> what's the room-temperature ML-estimated volume modulus of GdAlTe3?
33.1 gigapascals

> what's the room-temperature ML-estimated cell parameter a of YGa3Au [Pm-3m, no. 221]?
3.827 ångströms

> what's the room-temperature ML-estimated volume per atom of RuRh2Te2O8F2?
13.04 Å³/atom

> what's the room-temperature ML-estimated band-gap energy of K3Sb2S11Br0.4Cl0.6 (Cc)?
2.20 eV

> what's the room-temperature ML-estimated volume per atom of Cu2P3H17Sr4Br2O12?
11.02 Å³/atom

> what's the room-temperature ML-estimated formation enthalpy of ZnH4I2O2?
-0.95 eV/atom

> what's the room-temperature ML-estimated work function Φ of Li0.02Cu1.78Se?
5.5 electron-volts

> what's the room-temperature ML-estimated cell parameter a of EuGe3Ru [P6_3/mmc, no. 194]?
4.011 ångströms